Estimated by a model fitted to DFT

estimated HSE06 gives P on O's site next to Ti on In's site in cubic In2O3 a binding energy at E_F = mid-gap of -0.48 eV.

ML-HSE06 predicts that a complex of substitutional Sc on the Hf site and substitutional La on the Zr site at nearest-neighbour separation in Hf0.5Zr0.5O2 in hafnia's polar orthorhombic form, with Hf and Zr in alternate (001) planes has a binding energy for E_F pinned at the conduction band's bottom of -0.1 eV.

surrogate HSE06 gives the Si vacancy next to a Na_i interstitial in β-Si3N4 in P63/m (remark: shallow levels aren't counted) a location of ε(0/-1) above the valence band edge of 0.85 eV.

surrogate r2SCAN gives Ni in interstitial configuration in charge state +3 in Ga2O3 in C2/m (β-phase) a kinetic barrier to long-range diffusion of 0.62 eV.

ML-estimated r2SCAN predicts that S_i in charge state +2 in SiGe in F-43m (ordered zinc-blende) has a migration barrier of 1.32 eV.

estimated HSE06 gives the 1NN complex of one Na atom in place of a host Ti atom with As substituting for O in anatase TiO2 (remark: shallow levels aren't counted) a ε(+4/+2) referenced to the valence band edge of 1.93 eV.

ML-estimated HSE06 predicts that the 1NN complex of the Be_i defect with one Mg atom in place of a host Si atom in zircon, ZrSiO4 has a complex binding energy for total charge 0 of 2.32 eV.

estimated HSE06 predicts that the Si_In substitutional defect as a nearest neighbour of substitutional Li on the Zn site in crystalline InGaZnO4, with Ga and Zn ordered in rows has a fixed-charge binding energy for Li_Zn(+1) + Si_In(+1) → Li_Zn–Si_In(+2) of 0.17 eV.

surrogate HSE06 gives I interstitial carrying total charge +1 in Al2O3 (θ-phase) an activation energy for migration of 0.41 eV.

ML-HSE06 gives the 1NN complex of one Sc atom in place of a host Zr atom with the Co_i defect in baddeleyite (ZrO2) a binding energy (attraction positive) for Sc_Zr(-1) + Co_i(+2) → Sc_Zr–Co_i(+1) of 0.72 eV.

ML-predicted HSE06 gives Mn_i with charge +1 in HfO2 in Pca21 (polar orthorhombic) a migration energy of 2.41 eV.

ML-HSE06 predicts that the 1NN complex of the Ca_Si substitutional defect with the Sn-on-Si substitution in α-quartz SiO2 has a binding energy (positive if they attract) (Ca_Si(-2) + Sn_Si(0) → Ca_Si–Sn_Si(-2)) of 0.02 eV.

estimated HSE06 predicts that C in place of one Ga atom paired with Na on the Ga site in wurtzite GaN (remark: shallow levels aren't counted) has a transition level above valence band (+1/0) of 0.48 eV.

ML-predicted r2SCAN predicts that the +2 state of the Mo interstitial in ZnSe in F-43m (zinc-blende) has a migration barrier of 0.97 eV.

ML-estimated r2SCAN gives O on Si moving with a neighbouring V_Si in NiSi2 in Fm-3m (fluorite-type) a migration enthalpy of 1.82 eV.

surrogate HSE06 gives interstitial Mn immediately neighbouring a single In atom replacing Si in silicon a binding energy when E_F lies at mid-gap of 0.98 eV.

estimated HSE06 predicts that interstitial K beside N on the As site in ZB GaAs has a charge-conserving binding energy for N_As(0) + K_i(+1) → N_As–K_i(+1) of -0.03 eV.

surrogate HSE06 predicts that Cd on Sn's site next to Ti on Sn's site in rutile SnO2 in P42/mnm (remark: shallow levels aren't counted) has a depth of the 0/-1 level below the CBM of 1.86 eV.

ML-HSE06 predicts that Ag on the Ge site paired with interstitial Li in quartz-type GeO2 has a charge-conserving binding energy for Ag_Ge(-3) + Li_i(+1) → Ag_Ge–Li_i(-2) of 3.14 eV.

ML-predicted r2SCAN predicts that K on interstitial sites with charge +1 in CaF2 (fluorite-type) has an activation energy for migration of 1.45 eV.

ML-r2SCAN gives interstitially diffusing Co carrying total charge +2 in ZnS (zinc-blende) a diffusion barrier of 0.53 eV.

ML-estimated HSE06 predicts that Be on Si's site next to interstitial Fe in 4H-SiC in P63mc has a charge-conserving binding energy for Be_Si(-2) + Fe_i(+1) → Be_Si–Fe_i(-1) of 2.04 eV.

ML-predicted DFT (r2SCAN) gives interstitial vanadium diffusion in zircon-type hafnium orthosilicate (+5 charge state) a migration barrier of 1.09 eV.

ML-HSE06 predicts that substitutional La on the Si site with C occupying one N site as its nearest neighbour in sinoite (Si2N2O) has an energy gain upon C_N(0) + La_Si(-1) → C_N–La_Si(-1) of -0.02 eV.